compound  space group  case  functional  remark  result
PdCu<sub>3</sub>Sb  P4/nmm  (Cu_Sb + Sb_Cu) defect complex, charge: 0  ML-r2SCAN  -  energy to exchange two nearby atoms 1.18 eV
Pd<sub>3</sub>Pt<sub>2</sub>KI<sub>2</sub>  I-4m2  -  ML-r2SCAN  -  bulk modulus 39.7 GPa
AgTiSbO<sub>5</sub>  C2/c  point defect W<sub>Sb</sub>  ML-HSE06  further charges may be stable  transition level above valence band (+1/0) 2.42 eV
Re on O-terminated diamond(111)  -  -  ML-r2SCAN  -  interface energy -2.29 J/m²
BaZnCo<sub>2</sub>  Cmcm  (0 2 1)-oriented surface  ML-r2SCAN+rVV10  -  work function 2.75 eV
Re (0001)/Ta<sub>2</sub>O<sub>5</sub> (110) stack  -  -  ML-r2SCAN+rVV10  this method failed a lab check  work of separation 1.47 J/m²
ordered NaIn<sub>0.5</sub>Ga<sub>0.5</sub>TeSe  C2  -  ML-r2SCAN and r2SCAN+rVV10  -  static permittivity 10.1
MgAl<sub>6</sub>P<sub>4</sub>Te<sub>4</sub>  F-43m  300 K  ML-r2SCAN  -  isotopically pure lattice thermal conductivity 14.0 W/(m K)
KBeAs  C2/m  (0 1 0)-oriented surface, from the bulk band edges  ML-r2SCAN  -  ionization potential 3.45 eV
Ge-F glass (34 at.% F, balance Ge, density 2.134 g/cm³)  -  -  ML-r2SCAN+rVV10  a learned potential made the glass  formation energy -0.62 eV/atom
ScCu on Si(110), with segregated S  -  -  ML-r2SCAN with HSE06 band edges  this method failed a lab check  electron barrier 0.31 eV
Na impurity in Rh at T = 800 K  -  -  ML-r2SCAN  -  free energy of segregation to grain boundaries -0.72 eV
Mo<sub>3</sub>In/a-HfO<sub>2</sub> interface  -  -  ML-r2SCAN  a learned potential made the glass; this method failed a lab check  effective work function 3.95 eV
LiCuZnGeS<sub>4</sub>  I-4  (1 2 3)-oriented surface  ML-r2SCAN  -  ionization potential 5.49 eV
calcium hydride  P-3m1  -  ML-r2SCAN+U+rVV10  -  hole mass 0.49 m_e
MnHgS<sub>2</sub>  Pna2<sub>1</sub>  (1 0 0)-oriented surface, from the bulk band edges  ML-r2SCAN  -  ionization potential 5.95 eV